Machine-learning estimates, not calculations

Crystal & Functional & Remark & Result \\
\hline
orthorhombic K2S3(100) grown on cubic CsAu(110) & ML-r2SCAN+rVV10 & - & work of interfacial separation 0.4 J m-2 \\
bcc Nb(100) grown on orthorhombic Pd3Te2(110) & ML-r2SCAN+rVV10 & - & work of interfacial separation 3.9 J m-2 \\
hexagonal Pd2Si(10-10) grown on tetragonal Nb4N5(100) & ML-r2SCAN+rVV10 & - & work of interfacial separation 2.2 J m-2 \\
cubic Nb3Ge(100) grown on cubic ZrMo2(100) & ML-r2SCAN+rVV10 & - & work of interfacial separation 5.6 J m-2 \\
cubic ScSb(100) grown on bcc V(110) & ML-r2SCAN+rVV10 & - & work of interfacial separation 2.8 J m-2 \\
orthorhombic Nb2B3(010) grown on CdSb-type ZnAs(010) & ML-r2SCAN+rVV10 & this method failed a lab check: work of separation & work of interfacial separation 2.5 J m-2 \\
β-W(100) grown on orthorhombic Rb2Se3(010) & ML-r2SCAN+rVV10 & this method failed a lab check: work of separation & work of interfacial separation 1.8 J m-2 \\
P4/mbm Ta3B2(100) on Im-3m Mo(100) & ML-r2SCAN+rVV10 & - & work of interfacial separation 6.5 J m-2 \\
hexagonal Sc5Si3(10-10) grown on cubic ZnSe(110) & ML-r2SCAN+rVV10 & this method failed a lab check: work of separation & work of interfacial separation 1.9 J m-2 \\
hexagonal PtSn(10-10) grown on α-Pt2Si(101) & ML-r2SCAN+rVV10 & - & work of interfacial separation 1.8 J m-2 \\
α-Pa(110) grown on tetragonal CoPt(100) & ML-r2SCAN+rVV10 & - & work of interfacial separation 6.1 J m-2 \\
chalcopyrite AgInTe2(110) grown on cubic CsH(110) & ML-r2SCAN+rVV10 & - & work of interfacial separation 0.9 J m-2 \\
hexagonal SrPd5(10-10) grown on rhombohedral MoS2(0001) & ML-r2SCAN+rVV10 & this method failed a lab check: work of separation & work of interfacial separation 1.2 J m-2 \\
P63/mmc Ti3Al(10-10) on Pm-3m LaPd3(100) & ML-r2SCAN+rVV10 & - & work of interfacial separation 4.3 J m-2 \\
C15 YRh2(110) grown on tetragonal Sn(101) & ML-r2SCAN+rVV10 & - & work of interfacial separation 3.1 J m-2 \\
P63/mmc Pm(0001) on Im-3m W(110) & ML-r2SCAN+rVV10 & - & work of interfacial separation 3.4 J m-2 \\
orthorhombic PdSi(111) grown on bcc W(100) & ML-r2SCAN+rVV10 & - & work of interfacial separation 5 J m-2 \\
trigonal La2O3(0001) grown on cubic OsSi(100) & ML-r2SCAN+rVV10 & - & work of interfacial separation 1.9 J m-2 \\
cubic SrPd2(100) grown on hexagonal ScAl3C3(0001) & ML-r2SCAN+rVV10 & this method failed a lab check: work of separation & work of interfacial separation 2.7 J m-2 \\
trigonal V6C5(0001) grown on cubic LaPd3(111) & ML-r2SCAN+rVV10 & - & work of interfacial separation 3.3 J m-2 \\
trigonal SiO2(10-10) grown on orthorhombic Na2PtO2(011) & ML-r2SCAN+rVV10 & - & work of interfacial separation 2.7 J m-2 \\
fcc Ag(110) grown on cubic Li3Sb(110) & ML-r2SCAN+rVV10 & this method failed a lab check: work of separation & work of interfacial separation 1.3 J m-2 \\
hexagonal Pt2Ge(10-11) grown on tetragonal Mn2Au(103) & ML-r2SCAN+rVV10 & - & work of interfacial separation 3 J m-2 \\
hexagonal TaSi2(0001) grown on rhombohedral KLaO2(0001) & ML-r2SCAN+rVV10 & this method failed a lab check: work of separation & work of interfacial separation 0.4 J m-2 \\
interface between Ca(111) and S-terminated Ti2SC(0001) & ML-r2SCAN+rVV10 & this method has passed no lab check, and failed one on pairs that react & work of separation (WoS) 2.8 J m-2 \\
orthorhombic ScSi(010) grown on cubic ZrO2(111) & ML-r2SCAN+rVV10 & this method failed a lab check: work of separation & work of interfacial separation 1.2 J m-2 \\
Pnma PtSi(011) on I4122 CdAs2(110) & ML-r2SCAN+rVV10 & this method failed a lab check: work of separation & work of interfacial separation 1.2 J m-2 \\
InSe(0001) [P63/mmc] grown on α-Mg3Sb2(0001) & ML-r2SCAN+rVV10 & - & work of interfacial separation 0.4 J m-2 \\
cubic PrB6(111) grown on orthorhombic Ti3B4(001) & ML-r2SCAN+rVV10 & - & work of interfacial separation 2.6 J m-2 \\
Fm-3m CaF2(110) on Fm-3m HgF2(110) & ML-r2SCAN+rVV10 & - & work of interfacial separation 1.4 J m-2 \\
orthorhombic ScGe2(010) grown on tetragonal YSi2(103) & ML-r2SCAN+rVV10 & - & work of interfacial separation 1.9 J m-2 \\
cubic VH2(111) grown on cubic HfB12(110) & ML-r2SCAN+rVV10 & - & work of interfacial separation 3.2 J m-2 \\